Surrogate-model predictions

ThRh3(100)/RbDyO2(0001) interface
functional: surrogate r2SCAN+rVV10
remark: this method failed a lab check: work of separation
separation work: 0.48 J/m²

Pd(111)/hexagonal CdS(0001)A interface
functional: surrogate r2SCAN+rVV10
remark: this method failed a lab check: work of separation
separation work: 1.83 J/m²